Estimates for ideal, clean interfaces

WC-type ZrTe (10-10)/tetragonal Ba2CaWO6 (110)
functional: ML-estimated r2SCAN+rVV10
remark: this method failed a lab check: work of separation
work of separation W_sep: 0.45 J m-2

Fd-3m MgCu2(110) on R-3c AlF3(01-12)
functional: ML-estimated r2SCAN+rVV10
remark: this method failed a lab check: work of separation
work of separation W_sep: 0.61 J m-2

L12 VIr3 (100)/triclinic HfZrO4 (001) [baddeleyite (001)]
functional: ML-estimated r2SCAN+rVV10
remark: this method failed a lab check: work of separation
work of separation W_sep: 3.1 J m-2

Be (0001)–Ta3N5 (011) (pseudobrookite structure) interface
functional: ML-estimated r2SCAN+rVV10
remark: this method failed its lab check
work of separation W_sep: 1.32 J m-2

cubic TiN (100)/C49 ZrSi2 (021)
functional: ML-estimated r2SCAN+rVV10
work of separation W_sep: 1.53 J m-2

trigonal SnSe2 (0001)/orthorhombic TlF3 (101)
functional: ML-estimated r2SCAN+rVV10
work of separation W_sep: 0.39 J m-2

4H-CdBr2 (0001) [4H polytype]/cubic BaSnO3 (110)
functional: ML-estimated r2SCAN+rVV10
work of separation W_sep: 0.33 J m-2

Au(001) on ZrO2(101) (tetragonal zirconia structure)
functional: ML-estimated r2SCAN+rVV10
remark: this method failed a lab check: a work of adhesion's change between two substrates
work of separation W_sep: 0.73 J m-2

Cmcm Zr3AlN(001) on F-43m TiCoSb(110)
functional: ML-estimated r2SCAN+rVV10
remark: this method failed a lab check: work of separation
work of separation W_sep: 3 J m-2

cubic ZrN (100)/cubic RbAu (110)
functional: ML-estimated r2SCAN+rVV10
remark: this method failed a lab check: work of separation
work of separation W_sep: 0.85 J m-2

orthorhombic Sc2Te3 (001)/orthorhombic Sb2Se3 (100)
functional: ML-estimated r2SCAN+rVV10
work of separation W_sep: 0.37 J m-2

tetragonal AlInP2 (001) [zincblende (100)]/trigonal CaMg2Sb2 (0001)
functional: ML-estimated r2SCAN+rVV10
work of separation W_sep: 1.09 J m-2

perovskite Ti3AlN (110)/B1 NaI (100)
functional: ML-estimated r2SCAN+rVV10
remark: this method failed a lab check: work of separation
work of separation W_sep: 0.66 J m-2

tetragonal ZnP2 (001)/rhombohedral B (01-12)
functional: ML-estimated r2SCAN+rVV10
work of separation W_sep: 2.65 J m-2

P-3m1 Sb2Te(0001) on P63/mmc Be(0001)
functional: ML-estimated r2SCAN+rVV10
work of separation W_sep: 0.79 J m-2

L12 NbIr3 (100)/orthorhombic TaNi3 (010)
functional: ML-estimated r2SCAN+rVV10
work of separation W_sep: 5.22 J m-2

Al(111) on B-ended MgB2(0001) (aluminium diboride structure)
functional: ML-estimated r2SCAN+rVV10
remark: this method has passed no lab check, and failed one on pairs that react
work of separation W_sep: 3.74 J m-2

β′-TaRu (101)/rhombohedral RbTmO2 (10-14)
functional: ML-estimated r2SCAN+rVV10
remark: this method failed a lab check: work of separation
work of separation W_sep: 1.72 J m-2

cubic LuRh2 (111)/hexagonal BeO (0001)A
functional: ML-estimated r2SCAN+rVV10
remark: this method failed a lab check: work of separation
work of separation W_sep: 3.19 J m-2

MoSi2-type TaNi2 (112)/orthorhombic CaSO4 (010)
functional: ML-estimated r2SCAN+rVV10
remark: this method failed a lab check: work of separation
work of separation W_sep: 0.82 J m-2

C2/m Hf2Te(100) on Fddd Sc2S3(001)
functional: ML-estimated r2SCAN+rVV10
remark: this method failed a lab check: work of separation
work of separation W_sep: 1.12 J m-2

β′-NbRu (111)/β-Mo2N (100)
functional: ML-estimated r2SCAN+rVV10
work of separation W_sep: 4.19 J m-2

α-Al (110)/hexagonal C (0001)
functional: ML-estimated r2SCAN+rVV10
work of separation W_sep: 0.27 J m-2

Td-WTe2 (001)/CsCl-type ThTe (110)
functional: ML-estimated r2SCAN+rVV10
work of separation W_sep: 0.86 J m-2